| Compound | Space group | Functional | Result |
|---|---|---|---|
| tetragonal InAg2La2 | P4/mbm, #127 | ML-r2SCAN | shear modulus G 20 GPa |
| NaTi3H10As2O7N·H2O | P-1 | ML-r²SCAN+rVV10 | B_0 27 GPa |